These calculated values have been blurred a little, so none is exact.

The energy to transfer the dopant from the GaN interior to the interface obtained with approximate HSE06 for Se replacing N at the interface between Al0.25Ga0.75N and the GaN(0001) substrate (2.85 × 10¹⁴ atoms per square centimeter) is about -0.06 eV.
At the approximate r2SCAN+rVV10 level, the work of separation (WoS) for Ir(100) deposited on SrHfO3(101) (remark: this method failed a lab check: work of separation) is about 1.72 J/m^2.
Result for a sodium dopant on a tin site complexed with the hydrogen interstitial in alpha-tin monoxide (P4/nmm, No. 129), approximate r2SCAN level, binding energy Eb (> 0 is attractive) for Na_Sn^1- + H_i^1+ -> (Na_Sn–H_i)^0: 0.8 eV.
Note that the approximate HSE06 Em along [0 0 1] for migration of the zirconium interstitial in α-quartz germanium dioxide (+2 charge state) (remark: At the highest saddle the closed shell isn't the lowest electronic state) is 2.8 eV.
Note that the approximate r2SCAN+rVV10 with HSE06 band edges barrier height ΦBn for Im-3m Na(110) on I-42m Cu2ZnGeS4(110) (remark: this method failed a lab check: a barrier's change between two metals on one substrate) is about 0.11 eV.
For a vertical BiITe/SnSe2 heterostructure of monolayers (remark: this method failed a lab check: barrier for holes), the valence band offset of SnSe2 with respect to BiITe expected from approximate r2SCAN+rVV10 with HSE06 band edges is -0.82 eV.
[approximate r2SCAN] The binding energy Eb (> 0 is attractive) for S_O^0 + Li_i^1- -> (S_O–Li_i)^1- for a sulfur dopant on an oxygen site complexed with the lithium interstitial in m-hafnium oxide (remark: some electrons of S_O–Li_i(-1) may be the host's own; some electrons of Li_i(-1) may be the host's own; a level of S_O–Li_i may be missing) is about 0.2 eV.
[approximate HSE06] The (1+/0) charge transition level above the VBM for gallium on the arsenic site complexed with an oxygen dopant on an arsenic site in gallium arsenide is about 0.17 eV.
Question: For the RuAl(110)/Pt2Si(112) interface (remark: this method failed its lab check), what is the interfacial cleavage energy in approximate r2SCAN+rVV10? Answer: about 3.7 J/m^2.
